Estimates, from a fitted model

Columns: ML-estimated Young's modulus [GPa]; ML-estimated Debye temperature [K]
Nb₀.₉₈V₀.₀₂B₁.₉₉ | 543 859
Pt₂W | 385 351
Ta0.05Nb0.95N0.98 | 412 444
Fe₀.₂₉Rh₀.₇₁ | 297 435
Sr₃BaSb₂O | 63 223
CeMn2B6 | 381 742
Mn₀.₁₃₂₆Zn₀.₀₂₃₄Sn₀.₉₃₄Te₀.₉₁ | 52 189
InFePb2O6 | 143 332
Ti3In2NiN | 194 375
Cd₂Sn₂BiP₅O₂₀ | 106 405
Ti₀.₈₆W₀.₁₄C (space group Fm-3m) | 489 817
Ca₃Br₂O₂ | 68 312
Ta₀.₆₂Fe₀.₃₈ | 267 327
MoC | 546 756
C₄MoSi₃ | 360 805
ZnBiSeO | 70 213
Ti₀.₆₆Mn₀.₃₃V₀.₀₁N₀.₈O₀.₂ | 276 615
Ta₃Ga₂NiN | 275 333
AlB₂Os₂ | 363 479
ZrTaVCoIrC₅ | 338 509
Ti₅Sn₃N | 183 363
Li₂SrGe | 54 321
Ti₀.₂₈Cr₀.₂₇₆Ta₀.₄₁₄V₀.₀₃C (space group Fm-3m) | 466 687
Sr₃Eu₄S₂O₇ | 110 312